Properties predicted by machine learning for real and hypothetical materials.

Compound	Symmetry	Functional	Energy separation to the next valence band of the same spin [eV]
monoclinic Ca2FePoO6	P21/c	ML-r2SCAN+U	0.015